Task: estimate the ML-r²SCAN result for BiHf2NaO6 (R3).
Answer: modulus of rigidity (G) 64 GPa

Q: What does ML-r²SCAN give for Sc2As4O9 (P-1)?
A: The modulus of rigidity (G) is 25.9 GPa.